Q: What does ML-DFT (r2SCAN) give for the indium–samarium anti-site defect pair in SmInO3 (space group R-3c) (charge: 0)?
A: The energy to exchange two nearby atoms is 1.4 eV.

Task: estimate the ML-r²SCAN+rVV10 result for the iron–zinc anti-site defect pair in ZnFe3Sb2Te7 (space group P-43m) (charge: 0).
Answer: energy to exchange two nearby atoms 0.3 eV

Task: estimate the ML-DFT (r2SCAN) result for the zirconium–yttrium anti-site defect pair in Y2ZrN3 (space group I4/mmm) (charge: 0).
Answer: energy to exchange two nearby atoms -0.3 eV

Q: What does ML-DFT (r2SCAN) give for the germanium–silicon anti-site defect pair in ordered MgGe0.5Si0.5P2 (space group I-4) (charge: 0)?
A: The energy to exchange two nearby atoms is 0.0 eV.

Task: estimate the ML-r²SCAN+rVV10 result for the gallium–antimony anti-site defect pair in Li3GaSbP11 (space group F-43m) (charge: 0).
Answer: energy to exchange two nearby atoms 0.8 eV

Q: What does ML-DFT (r2SCAN) give for the gold–barium anti-site defect pair in Ba3Au2 (space group R-3) (charge: 0)?
A: The energy to exchange two nearby atoms is 2.0 eV.

Task: estimate the ML-DFT (r2SCAN) result for the indium–nickel anti-site defect pair in shandite-type Ni3In2S2 (charge: 0).
Answer: energy to exchange two nearby atoms 2.9 eV

Q: What does ML-r²SCAN+U give for Bi and Fe on each other's sites in Bi2Fe4O9 (space group Pbam) (charge: 0)?
A: The energy to exchange two nearby atoms is 2.2 eV.

Task: estimate the ML-DFT (r2SCAN) result for the palladium–phosphorus anti-site defect pair in CaPdP2O7 (space group Imma) (charge: 0).
Answer: energy to exchange two nearby atoms 5.1 eV

Task: estimate the ML-DFT (r2SCAN) result for the iridium–nickel anti-site defect pair in Ba2Ni2Ir (space group R-3m) (charge: 0).
Answer: energy to exchange two nearby atoms 0.7 eV

Task: estimate the ML-DFT (r2SCAN) result for the radium–antimony anti-site defect pair in Ra2EuSbO6 (space group Fm-3m) (charge: 0).
Answer: energy to exchange two nearby atoms 6.5 eV

Task: estimate the ML-DFT (r2SCAN) result for the magnesium–silver anti-site defect pair in ordered Mg0.5Zn1.5Ag (space group C2/m) (charge: 0).
Answer: energy to exchange two nearby atoms 0.2 eV

Q: What does ML-DFT (r2SCAN) give for Ge and Mg on each other's sites in MgGeAs2 (space group I-42d) (charge: 0)?
A: The energy to exchange two nearby atoms is 1.3 eV.

Task: estimate the ML-r²SCAN+rVV10 result for the tin–antimony anti-site defect pair in SnSbTe3 (space group R-3) (charge: 0).
Answer: energy to exchange two nearby atoms 0.1 eV

Q: What does ML-DFT (r2SCAN) give for the barium–zinc anti-site defect pair in BaZnPF (space group P4/nmm) (charge: 0)?
A: The energy to exchange two nearby atoms is 5.8 eV.

Task: estimate the ML-DFT (r2SCAN) result for the neodymium–tantalum anti-site defect pair in NdTaSi (space group I4/mmm) (charge: 0).
Answer: energy to exchange two nearby atoms 2.5 eV

Task: estimate the ML-DFT (r2SCAN) result for the bismuth–copper anti-site defect pair in Bi3CuO6 (space group Cmc21) (charge: 0).
Answer: energy to exchange two nearby atoms 1.2 eV

Q: What does ML-r²SCAN+U give for the silicon–chromium anti-site defect pair in CrSi4O11 (space group P21) (charge: 0)?
A: The energy to exchange two nearby atoms is 1.4 eV.

Task: estimate the ML-DFT (r2SCAN) result for the zirconium–platinum anti-site defect pair in Zr2PtZn (space group Amm2) (charge: 0).
Answer: energy to exchange two nearby atoms 2.1 eV

Task: estimate the ML-r²SCAN+rVV10 result for the manganese–silicon anti-site defect pair in CaMnSi (space group P4/nmm) (charge: 0).
Answer: energy to exchange two nearby atoms 3.0 eV

Q: What does ML-r²SCAN+rVV10 give for the aluminum–gallium anti-site defect pair in ordered Ga0.2Al0.8Sb (space group Imm2) (charge: 0)?
A: The energy to exchange two nearby atoms is 0.0 eV.

Q: What does ML-DFT (r2SCAN) give for the germanium–ruthenium anti-site defect pair in Ru2Ge3 (space group P-4c2) (charge: 0)?
A: The energy to exchange two nearby atoms is 4.7 eV.

Q: What does ML-DFT (r2SCAN) give for Ga and Pd on each other's sites in SrPdGa3 (space group Cmcm) (charge: 0)?
A: The energy to exchange two nearby atoms is 0.6 eV.

Task: estimate the ML-DFT (r2SCAN) result for the platinum–tellurium anti-site defect pair in Te5PtAu (space group R-3m) (charge: 0).
Answer: energy to exchange two nearby atoms 1.5 eV